Estimated by a model fitted to DFT

hexagonal Ru<sub>7</sub>B<sub>3</sub>(10-10)/rhombohedral BaGeF<sub>6</sub>(10-10) junction by estimated r²SCAN+rVV10 (remark: this method failed a lab check: work of separation) → work of interfacial separation 0.51 J m-2
cubic BaNbO<sub>3</sub>(100)/rock-salt LiF(100) junction by estimated r²SCAN+rVV10 (remark: this method failed a lab check: work of separation) → work of interfacial separation 1.4 J m-2
tetragonal TaAs(103)/rhombohedral Al<sub>2</sub>O<sub>3</sub>(11-23) junction by estimated r²SCAN+rVV10 (remark: this method failed a lab check: work of separation) → work of interfacial separation 1.09 J m-2
orthorhombic ZrGe<sub>2</sub>(001)/cubic SrPd<sub>2</sub>(110) junction by estimated r²SCAN+rVV10 → work of interfacial separation 2.52 J m-2
tetragonal Sr<sub>2</sub>TiO<sub>4</sub>(001)/orthorhombic Y<sub>3</sub>TaO<sub>7</sub>(010) junction by estimated r²SCAN+rVV10 → work of interfacial separation 0.9 J m-2
trigonal Er<sub>2</sub>O<sub>2</sub>Se(01-11)/cubic CeO<sub>2</sub>(110) junction by estimated r²SCAN+rVV10 → work of interfacial separation 1.08 J m-2
fcc Rh(100)/cubic BaNbO<sub>3</sub>(100) junction by estimated r²SCAN+rVV10 → work of interfacial separation 2.91 J m-2
TiSi<sub>2</sub>(001) [Fddd]/hexagonal Dy(0001) junction by estimated r²SCAN+rVV10 → work of interfacial separation 3.02 J m-2
Fm-3m Pd(100) on R-3m MgAl2Se4(0001) by estimated r²SCAN+rVV10 (remark: this method failed a lab check: work of separation) → work of interfacial separation 1.01 J m-2
fergusonite GdNbO<sub>4</sub>(110)/tetragonal Ca<sub>2</sub>ZnN<sub>2</sub>(110) junction by estimated r²SCAN+rVV10 → work of interfacial separation 1.37 J m-2
bcc Na(100)/cubic ZrRh<sub>3</sub>(100) junction by estimated r²SCAN+rVV10 → work of interfacial separation 1.54 J m-2
cubic RuAl(110)/orthorhombic MgB<sub>4</sub>(101) junction by estimated r²SCAN+rVV10 (remark: this method failed a lab check: work of separation) → work of interfacial separation 2.81 J m-2
Pm-3m ScRh3(100) on P63/mmc Zr2InN(0001) by estimated r²SCAN+rVV10 → work of interfacial separation 5.88 J m-2
cubic AlP(100)/cubic C(100) junction by estimated r²SCAN+rVV10 → work of interfacial separation 4.08 J m-2
orthorhombic Pd<sub>3</sub>S(001)/tetragonal K<sub>2</sub>HgO<sub>2</sub>(001) junction by estimated r²SCAN+rVV10 (remark: this method failed a lab check: work of separation) → work of interfacial separation 0.82 J m-2
CoAl(110)/MgTiO<sub>3</sub>(10−14) (ilmenite type) by estimated r²SCAN+rVV10 (remark: this method failed a lab check: a work of adhesion's change between two substrates) → work of separation (WoS) 1.3 J m-2
Cu(111) on WB(112) (α-MoB structure) by estimated r²SCAN+rVV10 (remark: this method has passed no lab check, and failed one on pairs that react) → work of separation (WoS) 3.39 J m-2
MoSi2-type TaNi<sub>2</sub>(001)/rhombohedral RbHoO<sub>2</sub>(10-11) junction by estimated r²SCAN+rVV10 (remark: this method failed a lab check: work of separation) → work of interfacial separation 0.7 J m-2
cubic ZrN(100)/A15 Cr<sub>3</sub>Si(100) junction by estimated r²SCAN+rVV10 → work of interfacial separation 3.85 J m-2
Pm-3m NdHg(100) on I4/m Nb5Se4(110) by estimated r²SCAN+rVV10 → work of interfacial separation 1.74 J m-2
hexagonal PtSb(10-10)/hexagonal MoN(10-11) junction by estimated r²SCAN+rVV10 → work of interfacial separation 1.81 J m-2
orthorhombic NiGe(001)/fluorite-type NiSi<sub>2</sub>(111) junction by estimated r²SCAN+rVV10 → work of interfacial separation 2.3 J m-2
orthorhombic CoGe<sub>2</sub>(201)/cubic LaPt<sub>2</sub>(110) junction by estimated r²SCAN+rVV10 → work of interfacial separation 2.71 J m-2
P-421m BaSe3(101) on Fm-3m Li2Se(111) by estimated r²SCAN+rVV10 → work of interfacial separation 0.39 J m-2